Values estimated by a neural network for known or invented materials (not calculations).

NiAl(110) coating on Si-ended Mo₃Si(110) (A15 structure) | ML-r2SCAN+rVV10 (remark: this method failed a lab check) | interfacial cleavage energy 3.1 J m-2
Zn(0001) coating on Nb₂C(01−12) (anti-CdI2 structure) | ML-r2SCAN+rVV10 (remark: this method failed a lab check) | interfacial cleavage energy 2.9 J m-2
V(110) coating on V-ended V₂AlC(0001) (211 MAX structure) | ML-r2SCAN+rVV10 (remark: this method failed a lab check) | interfacial cleavage energy 5.5 J m-2
Pt(001) coating on BaO(001) (rock salt structure) | ML-r2SCAN+rVV10 (remark: this method failed a lab check) | interfacial cleavage energy 1.5 J m-2
Pb(111) coating on RuSi(110) (caesium chloride structure) | ML-r2SCAN+rVV10 (remark: this method failed a lab check) | interfacial cleavage energy 1.5 J m-2
K(110) coating on Bi₂O₃(−101) (bismite structure) | ML-r2SCAN+rVV10 (remark: this method failed a lab check) | interfacial cleavage energy 0.6 J m-2
K(110) coating on MgTiO₃(10−14) (ilmenite structure) | ML-r2SCAN+rVV10 (remark: this method failed a lab check) | interfacial cleavage energy 0.6 J m-2
CuAu(101) coating on TiSi₂(111) (C49 structure) | ML-r2SCAN+rVV10 (remark: this method failed a lab check) | interfacial cleavage energy 2.3 J m-2
Sr(111) coating on Pt-ended PtCoO₂(0001) (delafossite structure) | ML-r2SCAN+rVV10 (remark: this method failed a lab check) | interfacial cleavage energy 3.8 J m-2
Ni(111) coating on RhSi(110) (FeSi structure) | ML-r2SCAN+rVV10 (remark: this method failed a lab check) | interfacial cleavage energy 3.7 J m-2
Sr(111) on TiSi2(001) (C49 structure) | ML-r2SCAN+rVV10 (remark: this method failed a lab check) | interfacial cleavage energy 1.7 J m-2
K(110) coating on V₂C(110) (ζ-Fe2N structure) | ML-r2SCAN+rVV10 (remark: this method failed a lab check) | interfacial cleavage energy 1.1 J m-2
AgMg(110) coating on TiO2-ended BaTiO₃(001) (cubic perovskite structure) | ML-r2SCAN+rVV10 (remark: this method failed a lab check) | interfacial cleavage energy 1.5 J m-2
Pb(111) coating on LiYF₄(112) (scheelite structure) | ML-r2SCAN+rVV10 (remark: this method failed a lab check) | interfacial cleavage energy 0.3 J m-2
Na(110) coating on LaOBr(001) (matlockite structure) | ML-r2SCAN+rVV10 (remark: this method failed a lab check) | interfacial cleavage energy 0.2 J m-2
Sr(001) coating on B-ended ScB₂(0001) (aluminium diboride structure) | ML-r2SCAN+rVV10 (remark: this method failed a lab check) | interfacial cleavage energy 3.0 J m-2
Ca(111) coating on KMgF₃(110) (cubic perovskite structure) | ML-r2SCAN+rVV10 (remark: this method failed a lab check) | interfacial cleavage energy 0.7 J m-2
Al3Sc(111) on WO3(001) (monoclinic tungsten trioxide structure) | ML-r2SCAN+rVV10 (remark: this method failed a lab check) | interfacial cleavage energy 1.7 J m-2
CuAu(101) on TaN-ended TaN(0001) (ε-TaN structure) | ML-r2SCAN+rVV10 (remark: this method failed a lab check) | interfacial cleavage energy 1.8 J m-2
Y(0001) coating on SrO-ended SrTiO₃(001) (cubic perovskite structure) | ML-r2SCAN+rVV10 (remark: this method failed a lab check) | interfacial cleavage energy 1.6 J m-2
TiAl(101) coating on Mo₂C(110) (ζ-Fe2N structure) | ML-r2SCAN+rVV10 (remark: this method failed a lab check) | interfacial cleavage energy 4.2 J m-2
Tl(0001) coating on Mo₂C(101) (ζ-Fe2N structure) | ML-r2SCAN+rVV10 (remark: this method failed a lab check) | interfacial cleavage energy 1.9 J m-2
Ir(001) coating on CoSi(001) (FeSi structure) | ML-r2SCAN+rVV10 (remark: this method failed a lab check) | interfacial cleavage energy 4.9 J m-2
Pd(111) coating on B-ended ScB₂(11−21) (aluminium diboride structure) | ML-r2SCAN+rVV10 (remark: this method failed a lab check) | interfacial cleavage energy 4.4 J m-2